# Learned estimates of DFT results for materials that may not exist (not first-principles results)

## Bi2Te3 [P-3m1]
ML-hybrid DFT (HSE06) results
optical permittivity ε_opt: 20.1

## monoclinic SnAs2O7 [No. 4]
ML-DFT (r2SCAN) results
electronic part of the relative permittivity at the r²SCAN level: 2.97

## orthorhombic Cu2ScO2(BO3) [No. 55]
ML-r2SCAN+U and HSE06 results
optical permittivity ε_opt: 3.96

## triclinic CuAsS2 [No. 1]
ML-DFT (r2SCAN) results
electronic part of the relative permittivity at the r²SCAN level: 11.5

## Ba2CuO2(CO3) [I4/m]
ML-hybrid DFT (HSE06) results
optical permittivity ε_opt: 3.64

## GaMoO4F [P21/c]
ML-hybrid DFT (HSE06) results
optical permittivity ε_opt: 3.37

## orthorhombic BaSn2IF5 [No. 51]
ML-hybrid DFT (HSE06) results
optical permittivity ε_opt: 3.68

## Zr2TiN4 [Pnma]
ML-DFT (r2SCAN) results
optical permittivity ε_opt: 10.2